Q: What does ML-r2SCAN+U give for Cu3Li9Mn3O22Ti5 (#14)?
A: The predicted band gap is 1.02 eV.